Output of a DFT surrogate for materials that may not exist (not simulated directly)

When a (10-11)-oriented surface of Ni2Ta9Se6 [No. 189] is calculated with ML-r2SCAN meta-GGA, the E_vac − EF is 4.04 eV. When the (10-10) surface of CsTi3GaSb4 [P6/mmm] is calculated with ML-r2SCAN+rVV10, the E_vac − EF is 3.74 eV.